# Surrogate-model predictions for known or invented materials (not calculations)

Crystal	Symmetry	Case	Functional	Close anti-site pair energy [eV]
Sc5Ge3	P63/mcm	Ge and Sc on each other's sites, charge: 0	ML-r2SCAN meta-GGA	5.43
Sc6Nb3AsP2	P4/mmm	Sc and P on each other's sites, charge: 0	ML-r2SCAN meta-GGA	2.68
rhodium diarsenide	P2₁/c	As–Rh exchange defect, charge: 0	ML-r2SCAN meta-GGA	4.46
cobalt monophosphide	I4₁md	P–Co exchange defect, charge: 0	ML-r2SCAN meta-GGA	3.96
Y10BiAl3	P63/mmc	Al and Y on each other's sites, charge: 0	ML-r2SCAN meta-GGA	1.29
Li2InGaS4	I-4	Li and Ga on each other's sites, charge: 0	ML-r2SCAN+rVV10	1.37
Na₁₄H₈Cu₂N₆O	C2/c	N–O exchange defect, charge: 0	ML-r2SCAN+rVV10	1.29
Ba₃GaSi₅AgP₁₀	P1	Si–P exchange defect, charge: 0	ML-r2SCAN+rVV10	1.40
CrNi₇	Fm3̄m	Ni–Cr exchange defect, charge: 0	ML-r2SCAN meta-GGA	-0.18
Fe₃NiP₈	P2/m	Fe–Ni exchange defect, charge: 0	ML-r2SCAN meta-GGA	0.77
potassium dimolybdate	P1̄	K–Mo exchange defect, charge: 0	ML-r2SCAN meta-GGA	4.63
Na₂YPaTe₄	P2/m	Y–Pa exchange defect, charge: 0	ML-r2SCAN+rVV10	-0.08
Cs₃Tm₄Tl₃P₆S₂₄	P1	Cs–S exchange defect, charge: 0	ML-r2SCAN+rVV10	3.15
InSn₅Se₆	C2/m	In–Sn exchange defect, charge: 0	ML-r2SCAN+rVV10	-0.07
Zr₈OTe₂	C2/m	Te–O exchange defect, charge: 0	ML-r2SCAN meta-GGA	2.18
Gd2Bi2O7	Fd-3m	Gd and Bi on each other's sites, charge: 0	ML-r2SCAN+U	0.50
CaPd5	P6/mmm	Pd and Ca on each other's sites, charge: 0	ML-r2SCAN meta-GGA	2.52
C₁₃H₁₇NO₂S	P1̄	N–H exchange defect, charge: 0	ML-r2SCAN meta-GGA	0.51
Sr2Pt4Si3	I-4m2	Sr and Si on each other's sites, charge: 0	ML-r2SCAN meta-GGA	3.19
AgZnInF₆	R3	Ag–Zn exchange defect, charge: 0	ML-r2SCAN meta-GGA	0.86
BiGaS3	P21/c	Bi and Ga on each other's sites, charge: 0	ML-r2SCAN+rVV10	1.61
orthorhombic perovskite NaOsO₃	-	Na–Os exchange defect, charge: 0	ML-r2SCAN meta-GGA	3.48
Zn₄PdAg₃	P4̄	Ag–Pd exchange defect, charge: 0	ML-r2SCAN meta-GGA	-0.08
LiFeO2	P63/mmc	Li and Fe on each other's sites, charge: 0	ML-r2SCAN meta-GGA	1.19
Rh3Al2S2	R-3m	Al and Rh on each other's sites, charge: 0	ML-r2SCAN meta-GGA	2.34
SiB₂S₂O₁₀	R3m	B–S exchange defect, charge: 0	ML-r2SCAN meta-GGA	2.29
Ni₂TiAl	Fm3̄m	Al–Ti exchange defect, charge: 0	ML-r2SCAN meta-GGA	0.91
dicobalt silicide	P3̄m1	Co–Si exchange defect, charge: 0	ML-r2SCAN meta-GGA	1.49
indium(III) antimonide	F4̄3m	In–Sb exchange defect, charge: 0	ML-r2SCAN+rVV10	1.83
Y6Ge3OS2	C2/m	Ge and Y on each other's sites, charge: 0	ML-r2SCAN meta-GGA	7.20
SrRhPdSn₂	I4̄m2	Sr–Rh exchange defect, charge: 0	ML-r2SCAN meta-GGA	3.06
Sc₃Mn₂Si₃	Cmcm	Mn–Si exchange defect, charge: 0	ML-r2SCAN meta-GGA	1.87